Estimated by a model fitted to DFT

The nearest-neighbour configuration of an interstitial Mn atom and the B-on-Zn substitution in crystalline InGaZnO4, with Ga and Zn ordered in rows was studied in estimated HSE06, where its fixed-charge binding energy for B_Zn(+1) + Mn_i(+3) → B_Zn–Mn_i(+4) equals -0.13 eV.

Within ML-predicted HSE06, the nearest-neighbour pair of the Ga-on-Al substitution and Ca on the Al sublattice in zinc-blende AlAs in F-43m is found to have a pair binding energy (Ca_Al(0) + Ga_Al(0) → Ca_Al–Ga_Al(0)) of 0.08 eV.